| Crystal | Space group | Case | Theory | Remark | Result |
|---|---|---|---|---|---|
| Pd(111) coating on Mo2N(101) | - | - | ML-r²SCAN+rVV10 | this method failed a lab check | ideal work of separation 3.55 J m⁻² |
| Na2CaOsN4 | I-42m, tetragonal | - | ML-r2SCAN meta-GGA | - | E_form -0.35 eV per atom |
| double-layer SiH | - | - | ML-r²SCAN+rVV10 | this method failed a lab check | W_sep 0.155 J m⁻² |
| Ti3WC3N | Pm-3m, cubic | neutral point defect Va_{W}, W-rich chemical potentials | ML-r2SCAN meta-GGA | - | energy of formation 1.69 eV |